Learned estimates of DFT results for real and hypothetical materials (not simulated directly).

C4 Nb5 [C2/m, monoclinic], diffusion of interstitial C, path: the easiest; ML-r2SCAN on a learned potential's paths; migration energy: 1.95 eV
Cu3 Ga1 N1 O1 [C2/m, monoclinic], diffusion of interstitial Cu, ion charge: 1, path: the easiest; ML-HSE06 on a learned potential's paths; migration energy: 0.40 eV
O7 P2 Tc1 [P2_1, monoclinic], migration of the Tc vacancy, ion charge: 2, path: the easiest; ML-HSE06 on a learned potential's paths; migration energy: 2.91 eV
BaO [I-42d], O migration by the vacancy mechanism, charge: -2, path: the easiest; ML-HSE06 on a learned potential's paths; migration energy: 0.58 eV
NiNb2S6 [Pbcn], Ni migration by the vacancy mechanism, charge: 2, path: the easiest; ML-r2SCAN+U on a learned potential's paths; migration energy: 1.25 eV
Al1 Ge1 Mn1 [P4/nmm, tetragonal], migration of the Mn vacancy, path: the easiest; ML-r2SCAN on a learned potential's paths; migration energy: 1.80 eV
Au1 Rb1 S2 Zn1 [Cccm, orthorhombic], migration of the Au vacancy, ion charge: 2, path: the easiest; ML-r2SCAN+rVV10 on a learned potential's paths; migration energy: 0.90 eV
N1 Y1 [Fm-3m, cubic], migration of the Y vacancy, ion charge: 3, path: the easiest; ML-HSE06 on a learned potential's paths; migration energy: 2.99 eV
Ag4P3Se4 [P-1], P migration by the interstitial mechanism, charge: 1, path: the easiest; ML-HSE06 on a learned potential's paths; migration energy: 0.60 eV
S1 Zr1 [Fm-3m, cubic], migration of the S vacancy, path: the easiest; ML-r2SCAN on a learned potential's paths; migration energy: 1.54 eV
N2 W1 [P6_3/mmc, hexagonal], migration of the N vacancy, path: the easiest; ML-r2SCAN on a learned potential's paths; migration energy: 2.36 eV
SrNiP [P63/mmc], P migration by the interstitial mechanism, path: the easiest; ML-r2SCAN+rVV10 on a learned potential's paths; migration energy: 0.93 eV
Pt2 Sr1 Zn1 [R-3m, rhombohedral], diffusion of interstitial Zn, path: the easiest; ML-r2SCAN on a learned potential's paths; migration energy: 0.64 eV
Li6NI2Br [I4/m], Br migration by the vacancy mechanism, charge: 3, path: the easiest; ML-HSE06 on a learned potential's paths; migration energy: 1.30 eV
SrCuBiOSe2 [P21/m], Cu migration by the vacancy mechanism, charge: 1, path: the easiest; ML-HSE06 on a learned potential's paths; migration energy: 0.36 eV
Nb2 O6 Pt1 [Pbcn, orthorhombic], migration of the Pt vacancy, ion charge: 2, path: the easiest; ML-r2SCAN+U on a learned potential's paths; migration energy: 1.84 eV